Estimated by a model fitted to DFT

Compound; Functional; Remark; Work of separation [J/m²]
Pm-3m NdHg(111) on I4/mmm Na4OI2(001); ML-estimated r2SCAN+rVV10; this method failed a lab check: work of separation; 0.4
rhombohedral MgTiO3 (10-14) with a η′-Cu6Sn5 (100) overlayer; ML-estimated r2SCAN+rVV10; this method failed a lab check: work of separation; 0.8
film of Pb (001) on PdCoO2 (01−12); ML-estimated r2SCAN+rVV10; this method has passed no lab check, and failed one on pairs that react; 1.2
Cmcm ScSi(010) on P-6m2 NbN(10-10); ML-estimated r2SCAN+rVV10; -; 2.4
monoclinic As2Te3 (201) with a hexagonal WC (10-10) overlayer; ML-estimated r2SCAN+rVV10; this method failed a lab check: work of separation; 0.7
tetragonal Hf3Si2 (100) with a hexagonal Zn (0001) overlayer; ML-estimated r2SCAN+rVV10; -; 2.9
monoclinic Sc2Si2O7 (110) with a cubic C (111) overlayer; ML-estimated r2SCAN+rVV10; -; 2.3
cubic NaCl (100) with a tetragonal WO3 (001) overlayer; ML-estimated r2SCAN+rVV10; -; 0.2
film of Ni (111) on KCl (001); ML-estimated r2SCAN+rVV10; this method failed a lab check: a work of adhesion's change between two substrates; 0.5
cubic ZnS (100) with a cubic TbHg (100) overlayer; ML-estimated r2SCAN+rVV10; this method failed a lab check: work of separation; 2.8
orthorhombic Zn2SnO4 (101) [spinel (111)] with a rhombohedral CaSnF6 (01-12) overlayer; ML-estimated r2SCAN+rVV10; -; 0.6
cubic Mg2Sn (111) with a tetragonal InGaAs2 (001) [zincblende (100)] overlayer; ML-estimated r2SCAN+rVV10; -; 1
Im-3m V(100) on P-3m1 Ge2As2Te5(0001); ML-estimated r2SCAN+rVV10; this method failed a lab check: work of separation; 2.6
I4/mmm Gd2BiO2(101) on Fm-3m Cu(110); ML-estimated r2SCAN+rVV10; -; 1.5
Fm-3m Co(111) on P63/mmc SrIn2P2(0001); ML-estimated r2SCAN+rVV10; this method failed a lab check: work of separation; 2.2
Immm Rb2PtS2(011) on P-3m1 SrMg2Bi2(0001); ML-estimated r2SCAN+rVV10; -; 0.5
cubic Rb2Se (110) with a rock-salt TbAs (100) overlayer; ML-estimated r2SCAN+rVV10; this method failed a lab check: work of separation; 0.6
F-43m AlSb(110) on I-42d AgInSe2(101); ML-estimated r2SCAN+rVV10; -; 0.8
Im-3m W(111) on F-43m BP(110); ML-estimated r2SCAN+rVV10; this method failed a lab check: work of separation; 3.1
rhombohedral ZnTiO3 (10-14) with a cubic CoSi2 (110) overlayer; ML-estimated r2SCAN+rVV10; this method failed a lab check: work of separation; 1.4
hexagonal PdTe (10-10) with a hexagonal Hf (0001) overlayer; ML-estimated r2SCAN+rVV10; -; 3.2
fcc Pd (100) with a monoclinic CoGe (001) overlayer; ML-estimated r2SCAN+rVV10; -; 3.8
trigonal SiO2 (10-11) with a L12 Ni3Si (110) overlayer; ML-estimated r2SCAN+rVV10; this method failed a lab check: work of separation; 2.5
Cd(0001) on MoB2(01−12) (rhombohedral MoB2 structure); ML-estimated r2SCAN+rVV10; this method has passed no lab check, and failed one on pairs that react; 2.1